amorphous Ta0.9Si0.1O2.45 on InAlAs2
functional: ML-r²SCAN with hybrid band edges
remark: a learned potential made the glass; this method failed a lab check
conduction band discontinuity ΔEc (positive if higher in Ta0.9Si0.1O2.45): 0.94 eV